These calculated values have been blurred a little, so none is exact

crystal  symmetry  system  theory  remark  result
quartz (SiO2)  P3221  one C atom in place of a host Si atom next to a vacancy on the Si sublattice  approximate HSE06  C_Si–v_Si(-4) may not be converged; C_Si–v_Si can rearrange into a lower defect; some electrons of C_Si(-2) may be the host's own; the host may rearrange around C_Si(-2); v_Si(-4) may not be converged  binding energy with the Fermi level at the conduction band's bottom 0.7 eV
polar orthorhombic HfO2  Pca21  Sc replacing a Hf atom next to a Sr_Hf substitution  approximate HSE06  -  defect-pair binding energy for Sc_Hf(0) + Sr_Hf(0) → Sc_Hf–Sr_Hf(0) 0.22 eV
θ-Al2O3  -  F on O's site next to interstitial H  approximate HSE06  -  binding energy with pair and constituents neutral 3.77 eV
2H-AlN  -  B on Al's site next to interstitial H  approximate HSE06  -  binding energy (positive if they attract) (between neutral defects) 1.25 eV
β-Ga2O3  -  In on the Ga sublattice as a nearest neighbour of one In atom in place of a host Ga atom  approximate HSE06  -  binding energy with pair and constituents neutral -0.27 eV
anatase TiO2  I41/amd  complex of substitutional F on the O sublattice and N in place of one O atom  approximate HSE06  F_O–N_O(+8) may not be converged; the host may rearrange around N_O(+7); N_O(+7) may not be converged  energy released by the reaction F_O(+1) + N_O(+7) → F_O–N_O(+8) -1.49 eV
zinc-blende GaP  F-43m  interstitial H atom next to the V_P defect  approximate HSE06  v_P–H_i can rearrange into a lower defect; v_P can rearrange into a lower defect  binding energy for E_F pinned at mid-gap 1.77 eV
monoclinic ZrO2  -  nearest-neighbour pair of Si occupying one Zr site and a single Al atom replacing Zr  approximate HSE06  the host may rearrange around Al_Zr–Si_Zr(+1)  energy gain upon Al_Zr(0) + Si_Zr(+1) → Al_Zr–Si_Zr(+1) 0.38 eV